formula & space group & case & theory & remark & result \\
\hline
KNaBaMgI6 & Cc & temperature: 300 & ML-r2SCAN+rVV10 & - & average LTC at 300 K excluding isotope scattering, from r2SCAN Boltzmann transport calculations 0.25 W/mK \\
Zr2N2Po & I4/mmm & - & ML-PBEsol & - & bulk modulus 112 GPa \\
AuNbS4 bilayer & - & - & ML-r2SCAN+rVV10 & this method failed a lab check & separation energy per unit area 0.31 J/m^2 \\
amorphous Sb27Si13Se60 & - & - & ML-r2SCAN with HSE06's shift & a learned potential made the glass; this method failed a lab check & predicted band gap energy by the Tauc method 1.6 eV \\
Sc4SnN2O & P-6m2 & - & ML-r2SCAN & - & bulk modulus 149 GPa \\
SnAl2Se4 & Cccm & vacancy on the Sn sublattice, growth conditions most conducive to defect formation & ML-r2SCAN with HSE06 band edges & further charges may be stable & defect formation energy E^f for a mid-gap Fermi level 0.1 eV \\
non-crystalline 36.6Al2O3-47.3HfO2-16La2O3 (mol%) & - & - & ML-r2SCAN+rVV10 & a learned potential made the glass & gravimetric density 6.1 g/cm3 \\
ScMg3Pd3 & R3m & - & ML-r2SCAN & - & formation energy per atom -0.6 eV/atom \\
ZnxCd1−xSe (x = 0.1875)/Zn0.25Cd0.4375Mg0.3125Se interface, strained to InAs (001) & - & - & ML-HSE06 + spin-orbit coupling & this method failed a lab check & CBM of Zn0.25Cd0.4375Mg0.3125Se relative to Zn0.1875Cd0.8125Se 0.4 eV \\
amorphous SiO2/HfO2 stack with an oxide layer whose cations are 75% dysprosium and 25% indium & - & - & ML-r2SCAN & a learned potential made the glass; this method failed a lab check; the HfO2 is largely crystalline & threshold voltage shift ΔV_th -0.32 V \\
non-crystalline Ge42S36Te22 & - & - & ML-r2SCAN+rVV10 & a learned potential made the glass & gravimetric density 4.2 g/cm3 \\
CdIn4As4Se & R3m & vacancy on the Cd sublattice & ML-r2SCAN+rVV10 with HSE06 band edges & further charges may be stable & transition level ε(0/-) measured from the VBM 0.1 eV \\
InxGa1−xAs (x = 0.4375)/ZnS1−xSex (x = 0.875) interface, strained to GaAs (001) & - & - & ML-HSE06 + spin-orbit coupling & this method failed a lab check & VBM of In0.4375Ga0.5625As relative to ZnS0.125Se0.875 1.1 eV \\
Y12Sc4As10S4O & P4mm & (100) surface & ML-r2SCAN+rVV10 & - & WF 3.2 eV \\
CdTe/CdS interface, strained to Hg0.5Zn0.5Te (110) & - & - & ML-HSE06 + spin-orbit coupling & this method failed a lab check & CBM of CdS relative to CdTe -0.8 eV \\
P-1 Mg2V2O7 (001) with a Fm-3m Cs2PbCl6 (111) overlayer & - & - & ML-r2SCAN+rVV10 with HSE06 band edges & - & VBM of Cs2PbCl6 relative to Mg2V2O7 -0.2 eV \\